{"compound": "a-La22.8B12Si6.6O45.1N13.5", "method": "ML-r2SCAN+rVV10", "remark": "a learned potential made the glass", "modulus of elasticity in tension [GPa]": 76}
{"compound": "AlP(111)A covered by CrSb(10-11)", "method": "ML-r2SCAN+rVV10 with HSE06 band edges", "remark": "this method failed a lab check", "ΦBn [eV]": 0.8}
{"compound": "AgAlSeS", "space_group": "Cc, no. 9", "method": "ML-r2SCAN+rVV10", "remark": "without LO-TO splitting", "maximum zone-center phonon frequency (no LO-TO splitting) [cm⁻¹]": 436}
{"compound": "Sn2(SO4)3", "space_group": "C2/c, no. 15", "method": "ML-r2SCAN+U", "remark": "without LO-TO splitting", "maximum zone-center phonon frequency (no LO-TO splitting) [cm⁻¹]": 1296}